V2O5 (space group P21/m), Ti on V's site; an ML model of the study of a defect (r2SCAN+rVV10, against HSE06's band edges, with one trapped carrier's self-interaction removed) (remark: further charges may be stable); defect formation energy E_f (E_F at midgap, most favorable chemical potentials): 1.57 eV
YScZn2P2O2 (space group R3m), interstitial H; an ML model of the study of a defect (r2SCAN, against HSE06's band edges) (remark: further charges may be stable); defect formation energy E_f (E_F at midgap, most favorable chemical potentials): 0.87 eV
Ca1 Cs2 P2 S6 (space group P2_1/c), Si_S, in the growth that favours it most; ML-r2SCAN+rVV10 with HSE06 band edges (remark: further charges may be stable); ΔH_f (E_F = E_VBM + E_g/2): 3.39 eV
Bi2 C3 Ca3 N10 Y2 (space group P4/mmm), N_Bi, in the growth that favours it most; ML-r2SCAN with HSE06 band edges (remark: further charges may be stable); ΔH_f (E_F = E_VBM + E_g/2): 2.94 eV
Hf2RhIrAs2 (space group Pm), S on As's site, in the growth that favours it most; ML-r2SCAN with HSE06 band edges (remark: further charges may be stable); ΔH_f (E_F = E_VBM + E_g/2): 1.60 eV
O3 Pr2 (space group P-42_1c), F_O, in the growth that favours it most; ML-r2SCAN with HSE06 band edges (remark: further charges may be stable); ΔH_f (E_F = E_VBM + E_g/2): -1.61 eV
Ac1 Cs3 Se6 U2 (space group C2/m), Cl_Ac; an ML model of the study of a defect (r2SCAN+rVV10, against HSE06's band edges) (remark: further charges may be stable); defect formation energy E_f (E_F at midgap, most favorable chemical potentials): 1.48 eV
O6 Te1 Y2 (space group P4_2/mnm), Vac_Y, in the growth that favours it most; ML-r2SCAN with HSE06 band edges (remark: further charges may be stable); ΔH_f (E_F = E_VBM + E_g/2): 3.49 eV
AgScP2S6 (space group P-31c), N on S's site, in the growth that favours it most; ML-r2SCAN+rVV10 with HSE06 band edges (remark: further charges may be stable); ΔH_f (E_F = E_VBM + E_g/2): 1.41 eV
Mg1 O3 Si1 (space group C2/c), Al_Si, in the growth that favours it most; ML-r2SCAN with HSE06 band edges (remark: further charges may be stable); ΔH_f (E_F = E_VBM + E_g/2): 0.23 eV
Ba2 La2 Mg1 O6 (space group R-3m), N_O, in the growth that favours it most; ML-r2SCAN with HSE06 band edges (remark: further charges may be stable); ΔH_f (E_F = E_VBM + E_g/2): 1.39 eV
Ga8GeAs6Te (space group F-43m), Te on Ga's site, in the growth that favours it most; ML-r2SCAN with HSE06 band edges (remark: further charges may be stable); ΔH_f (E_F = E_VBM + E_g/2): 2.70 eV
trirutile ZnSb2O6, Sn_Zn, in the growth that favours it most; ML-r2SCAN with HSE06 band edges (remark: further charges may be stable); ΔH_f (E_F = E_VBM + E_g/2): -1.73 eV
Bi1 Cl2 O3 Rb1 Zn2 (space group R32), Vac_Zn, in the growth that favours it most; ML-r2SCAN with HSE06 band edges (remark: further charges may be stable); ΔH_f (E_F = E_VBM + E_g/2): 2.25 eV
Be3 Cd1 Te4 (space group P-43m), Li_Be, in the growth that favours it most; ML-r2SCAN+rVV10 with HSE06 band edges (remark: further charges may be stable); ΔH_f (E_F = E_VBM + E_g/2): -0.36 eV
As6 O24 Sr1 Zr4 (space group R-3), Co_O, in the growth that favours it most; ML-r2SCAN with HSE06 band edges (remark: further charges may be stable); ΔH_f (E_F = E_VBM + E_g/2): 3.60 eV
Ag1 O12 P3 V2 (space group R-3c), Pt_Ag; an ML model of the study of a defect (r2SCAN, against HSE06's band edges) (remark: further charges may be stable); defect formation energy E_f (E_F at midgap, most favorable chemical potentials): 2.11 eV
Be1 Mg1 Te4 Zn2 (space group Pc), Si_Te; an ML model of the study of a defect (r2SCAN, against HSE06's band edges, with one trapped carrier's self-interaction removed) (remark: further charges may be stable); defect formation energy E_f (E_F at midgap, most favorable chemical potentials): 2.07 eV
La3 Li1 S7 Si1 (space group P6_3), Vac_S, in the growth that favours it most; ML-r2SCAN+rVV10 with HSE06 band edges (remark: further charges may be stable); ΔH_f (E_F = E_VBM + E_g/2): 0.78 eV
Np1 O6 Sc2 (space group P321), Vac_O, in the growth that favours it most; ML-r2SCAN with HSE06 band edges (remark: further charges may be stable); ΔH_f (E_F = E_VBM + E_g/2): 0.61 eV
Si (space group Cmcm), Pd_Si, in the growth that favours it most; ML-r2SCAN with HSE06 band edges (remark: further charges may be stable); ΔH_f (E_F = E_VBM + E_g/2): 2.02 eV
AgCuZnSiTe4 (space group Pc), interstitial H; an ML model of the study of a defect (r2SCAN, against HSE06's band edges) (remark: further charges may be stable); defect formation energy E_f (E_F at midgap, most favorable chemical potentials): 1.47 eV
Ge1 O4 Sr2 (space group Pna2_1), H_i; an ML model of the study of a defect (r2SCAN, against HSE06's band edges) (remark: further charges may be stable); defect formation energy E_f (E_F at midgap, most favorable chemical potentials): 0.55 eV
NaInAs2O7 (space group C2/c), In vacancy, in the growth that favours it most; ML-r2SCAN with HSE06 band edges (remark: further charges may be stable); ΔH_f (E_F = E_VBM + E_g/2): 5.63 eV
Br1 Cu1 O2 Sr2 (space group R-3m), La_Sr, in the growth that favours it most; ML-r2SCAN with HSE06 band edges (remark: further charges may be stable); ΔH_f (E_F = E_VBM + E_g/2): 1.08 eV
Mg1 Mo1 O4 (space group P2/c), Sb_Mo, in the growth that favours it most; ML-r2SCAN with HSE06 band edges (remark: further charges may be stable); ΔH_f (E_F = E_VBM + E_g/2): 1.52 eV
Al1 B1 Cu2 Se4 (space group I-4), Al_B, in the growth that favours it most; ML-r2SCAN with HSE06 band edges (remark: further charges may be stable); ΔH_f (E_F = E_VBM + E_g/2): 0.08 eV
In3Ga5O12 (space group Ia-3d), interstitial Zn; an ML model of the study of a defect (r2SCAN, against HSE06's band edges) (remark: further charges may be stable); defect formation energy E_f (E_F at midgap, most favorable chemical potentials): 0.11 eV
O4 Sc1 Ta1 (space group I4_1/amd), Sc_Ta, in the growth that favours it most; ML-r2SCAN with HSE06 band edges (remark: further charges may be stable); ΔH_f (E_F = E_VBM + E_g/2): 0.72 eV
ScPO4 (space group I41/amd), interstitial H; an ML model of the study of a defect (r2SCAN, against HSE06's band edges) (remark: further charges may be stable); defect formation energy E_f (E_F at midgap, most favorable chemical potentials): 1.67 eV
Y2(SO4)3 (space group C2/c), interstitial S, in the growth that favours it most; ML-r2SCAN with HSE06 band edges (remark: further charges may be stable); ΔH_f (E_F = E_VBM + E_g/2): 4.63 eV
Be2Ge2As3P (space group C2), Cu on As's site; an ML model of the study of a defect (r2SCAN, against HSE06's band edges) (remark: further charges may be stable); defect formation energy E_f (E_F at midgap, most favorable chemical potentials): 1.93 eV